Surrogate-model predictions

Crystal; Method; Remark; W_sep [J m⁻²]
MgCu2(111)/ZnCr2O4(100) interface; estimated r²SCAN+rVV10; this method failed a lab check: work of separation; 2.75
C2/m Nb2Se(100) on Pm-3m TiIr3(110); estimated r²SCAN+rVV10; -; 3.56
fluorite-structured PbF2(111) covered by Zr(0001); estimated r²SCAN+rVV10; this method failed a lab check: a work of adhesion's change between two substrates; 2.27
HgIn(10-14)/PdTe2(0001) interface; estimated r²SCAN+rVV10; -; 0.91
Ba2BiSbO6(10-11)/Cu2O(111) interface; estimated r²SCAN+rVV10; -; 1.12
Fm-3m LaBi(100) on Pn-3m SiC2N4(100); estimated r²SCAN+rVV10; this method failed a lab check: work of separation; 0.86
Mo3B2(110)/NdHg(110) interface; estimated r²SCAN+rVV10; -; 3.19
TiAl(001)/Ta2AlC(0001) interface; estimated r²SCAN+rVV10; -; 5.17